Machine-learning estimates, not calculations

We ran estimated r2SCAN+rVV10 on tetragonal InGaP2(100) [zincblende (110)]/tetragonal LaCuOS(102) and found that its separation work is 0.9 J m-2. When Sr(111) on TiC(110) (rock salt structure) is calculated with estimated r2SCAN+rVV10 (remark: this method has passed no lab check, and failed one on pairs that react), the ideal work of separation (W_sep) is 2.4 J m-2. We ran estimated r2SCAN+rVV10 on cubic VN(100)/tetragonal TiAlN2(001) [rock salt (100)] and found that its separation work is 3.8 J m-2. When cubic ZrRu(111)/CsCl-type NdHg(110) is calculated with estimated r2SCAN+rVV10, the separation work is 3.1 J m-2. We ran estimated r2SCAN+rVV10 on fcc Pt(110)/rhombohedral NaBiO3(0001) (remark: this method failed a lab check: work of separation) and found that its separation work is 1.8 J m-2. When orthorhombic BaPd(111)/cubic Ca(100) is calculated with estimated r2SCAN+rVV10, the separation work is 1.2 J m-2. When hexagonal Co(10-10)/orthorhombic CrB(010) is calculated with estimated r2SCAN+rVV10, the separation work is 5 J m-2. We ran estimated r2SCAN+rVV10 on rhombohedral PdCoO2(0001)/cubic Ge(110) (remark: this method failed a lab check: work of separation) and found that its separation work is 4 J m-2. We ran estimated r2SCAN+rVV10 on cubic LaRu2(100)/cubic CsAu(110) (remark: this method failed a lab check: work of separation) and found that its separation work is 1.3 J m-2. We ran estimated r2SCAN+rVV10 on tetragonal Nb5Se4(110)/orthorhombic W2C(010) and found that its separation work is 2.9 J m-2. When rhombohedral Ni3C(01-12)/orthorhombic Ag2SiO3(010) is calculated with estimated r2SCAN+rVV10 (remark: this method failed a lab check: work of separation), the separation work is 2.4 J m-2. When hexagonal Dy(10-10)/η′-Cu6Sn5(001) is calculated with estimated r2SCAN+rVV10, the separation work is 2.9 J m-2.